Zr<sub>48</sub>Si<sub>15</sub>Bi [P1] by ML-r2SCAN -> rigidity modulus 60 GPa